Estimates, from a fitted model

For each compound: ML-estimated bulk modulus [gigapascals]; ML-estimated ΔH_f [eV/atom]; ML-estimated thermal conductivity κ [W/m·K]
NaSrZn2F7 is 62 -3.12 1.4
Ba2SrTl2(CdS4)2 is 39 -1.27 0.71
Ni3GeHf2 is 170 -0.66 8.0
Sr2NiO2B2Se2 is 51 -1.83 2.8
NdMgSbO is 72 -2.03 3.3
Gd4In2O9 is 140 -3.17 5.0
Hf4InO3 is 190 -2.18 10
Sr2Y(CuS2)4 is 62 -1.20 0.8
LaPO3 is 100 -3.23 3.2
HoSb2Ir is 110 -0.81 12
YbSi2Ni2 is 140 -0.75 27
I4/mmm SrSm2B2O7 is 120 -3.39 2.2
OsAg2O4 is 75 -0.69 1.4
Pr2CoO4 is 130 -2.98 2.7
Sr0.9Nd0.1FeSe2.833 is 40 -1.13 0.9
SrDy2Ga2S7 is 59 -1.78 1.1
Si3N2.72P1.28 is 170 -0.94 32
Ba2BiGe4KO12 is 68 -2.20 1.2
Ba0.3Sr0.7CO3 is 59 -2.54 1.1
Hf3SnGe2 is 130 -0.68 10
Sc5AsSe5 is 71 -1.83 14
ClFO3 is 9 -0.29 1.6
YNi4Ge12 (Im-3, #204) is 110 -0.29 11
Si(Zr3S4)2 is 110 -1.75 7.3
NiF6 is 17 -1.16 3.2
Ce3SiSb3S11 is 45 -1.31 0.77
Mg2MnH6 is 66 -0.27 4.0
CrC2 is 220 0.20 29
InPt is 140 -0.55 44
TlLaO3 is 130 -2.31 2.4
Na0.92Cs0.08F is 44 -2.97 5.7
Li(FeSb3)4 is 90 -0.12 1.7